Surrogate-model predictions

Within estimated r²SCAN+rVV10, BiTi8O7 (010) (Cmmm)/Si3N4 (10-10) (P63/m) (remark: this method failed a lab check: work of separation) is found to have a work of separation of 2.68 J/m².

Ni3C (10-14) (R-3c)/Ta4N5 (001) (I4/m) was studied in estimated r²SCAN+rVV10, where its work of separation equals 3.45 J/m².

In (101) (I4/mmm)/Zr3Te (101) (I-4) was studied in estimated r²SCAN+rVV10, where its work of separation equals 1.97 J/m².

Within estimated r²SCAN+rVV10, TiAl (101) (P4/mmm)/Cs2TeBr6 (111) (Fm-3m) (remark: this method failed a lab check: work of separation) is found to have a work of separation of 1.13 J/m².